Machine-learning estimates, not calculations

Crystal  Space group  System  Theory  Remark  Result
β-Si3N4  -  complex of indium on the silicon site and lithium at a silicon site  ML-HSE06  -  binding energy (positive if they attract) (In_Si(0) + Li_Si(+1) → In_Si–Li_Si(+1)) 1.14 eV
β-Ga2O3  -  F_O-Ga_i complex  estimated HSE06  shallow levels aren't counted  transition level below conduction band (+2/0) 0.21 eV
4H-SiC  P63mc  Mg on Si's site next to S on C's site  ML-estimated HSE06  shallow levels aren't counted  +1/0 thermodynamic level (from VBM) 0.34 eV
α-Al2O3  -  Sc on Al's site next to Ti on Al's site  ML-HSE06  -  stabilization energy of the pair in Sc_Al(0) + Ti_Al(-1) → Sc_Al–Ti_Al(-1) 0.36 eV
2H-WSe2  -  P on the Se sublattice immediately neighbouring the I_Se substitutional defect  estimated HSE06  -  neutral binding energy 1.72 eV
Si  Fd-3m  Al(i) in charge state -1, diamond-cubic  ML-predicted r2SCAN  -  hopping barrier for long-range diffusion 1.06 eV
monoclinic HfO2  P21/c  single In atom replacing Hf immediately neighbouring an interstitial N atom  estimated HSE06  -  binding energy (attraction positive) for In_Hf(-1) + N_i(+1) → In_Hf–N_i(0) 0.59 eV
cubic InP  F-43m  interstitial C beside Re on the In site  surrogate HSE06  shallow levels aren't counted  thermodynamic charge transition level (+1/0) from the valence band 0.88 eV
CuAu-type InGaAs2  -  complex of Cl at an As site and substitutional Sb on the Ga sublattice, an ordered alloy  ML-HSE06  -  binding energy associated with Cl_As(0) + Sb_Ga(+2) + 2 e⁻ → Cl_As–Sb_Ga(0) 0.89 eV
ZrO2  P21/c  migration of interstitial Ru, monoclinic, charge +2  estimated r2SCAN  -  rate-limiting migration barrier 3.59 eV
bixbyite In2O3  -  Bi_i in the +1 charge state  ML-r2SCAN  -  migration barrier 1.36 eV
alpha-SnO  P4/nmm  first-neighbour pair formed by Co at an interstitial site and Zr occupying one Sn site  surrogate HSE06  -  binding energy of the pair in charge state +2 0.18 eV